1. intermetallic VW6Mo (space group Cmmm), (110) facet: ML-r²SCAN vacuum work function 4.20 eV
2. intermetallic BaPdGaAl (space group R3m), (11-20) facet: ML-r²SCAN vacuum work function 3.27 eV